Machine-learning estimates, not calculations

C [#227], B_i migration, diamond-cubic, neutral charge state; surrogate HSE06; migration barrier: 1.35 eV